Values estimated by a neural network for materials that may not exist (not first-principles results):

When the (113) surface of U2Re3Si5 (space group P4/mnc) is calculated with ML-r2SCAN, the adsorption energy of F by r2SCAN is -2.15 eV.
We ran ML-RPBE on Ti7Se4 (010) (space group C2/m, No. 12) and found that its adsorption energy of H by RPBE is -0.90 eV.
We ran ML-RPBE on iron germanide (30-31) (space group P6/mmm, No. 191) and found that its adsorption energy of O by RPBE is -0.03 eV.
When BaPtAs2 (010) (space group Cmcm, No. 63) is calculated with an ML model of the study of adsorption in HSE06+D4 (starting from r²SCAN's structures), the adsorption energy of H by HSE06+D4 is -0.25 eV.
We ran ML-RPBE on HfPdP (0001) (space group P-3m1, No. 164) and found that its adsorption energy of H by RPBE is 0.17 eV.
When perovskite TmGaO3 (100) is calculated with an ML model of the study of adsorption in HSE06 (starting from r²SCAN's structures), the adsorption energy of OH by HSE06 is 1.14 eV.
We ran an ML model of the study of adsorption in HSE06+D4 (starting from r²SCAN+rVV10's structures) on PdZrAl (101) (space group Pnma, No. 62) and found that its adsorption energy of CO by HSE06+D4 is -2.54 eV.
When the (0001) surface of CuRh3 (space group P63/mmc) is calculated with ML-RPBE, the adsorption energy of CO by RPBE is -1.65 eV.
We ran ML-r2SCAN on the (11-20) surface of Ba2Cd2Ag3B3Te10 (space group R3m) and found that its adsorption energy of O by r2SCAN is 0.26 eV.
When Na2Pd3P (0001) (space group R-3m, No. 166) is calculated with ML-RPBE, the adsorption energy of H by RPBE is -0.20 eV.
When the (001) surface of Co2Ni5Pt2 (space group C2) is calculated with an ML model of the study of adsorption in HSE06+D4 (starting from r²SCAN's structures), the adsorption energy of H by HSE06+D4 is -0.65 eV.
We ran ML-RPBE on CrB-type zirconium cobalt (010) and found that its adsorption energy of N by RPBE is -1.32 eV.
We ran an ML model of the study of adsorption in HSE06 (starting from r²SCAN's structures) on Cs2AuH2 (116) (space group I4/mmm, No. 139) and found that its adsorption energy of H by HSE06 is -0.03 eV.
When MnCu8Ga2 (010) (space group C2/m, No. 12) is calculated with ML-RPBE, the adsorption energy of CO by RPBE is -0.69 eV.
When In3AsS2 (110) (space group Immm, No. 71) is calculated with ML-RPBE, the adsorption energy of OH by RPBE is 0.37 eV.
When Ni5Pd2Pt2 (30-1) (space group C2/m, No. 12) is calculated with ML-r2SCAN, the adsorption energy of O by r2SCAN is 0.19 eV.